Surrogate-model predictions

Compound  Method  Remark  Work of separation [J m⁻²]
hexagonal La(0001) on rhombohedral NaYS2(0001)  ML-estimated r2SCAN+rVV10  this method failed a lab check: work of separation  0.68
Pm-3m LaAlO3(110) on Pnma NdRhO3(100)  ML-estimated r2SCAN+rVV10  -  3.24